Machine-learning estimates, not calculations

ML-estimated r2SCAN+rVV10 predicts that P6/mmm HfB2(10-11) on I-43m Pd16S7(110) has a work of separation of 3.4 J/m².
ML-estimated r2SCAN+rVV10 gives a BaAgP(11-20)/MgAl2O4(110) stack a work of separation of 1.22 J/m².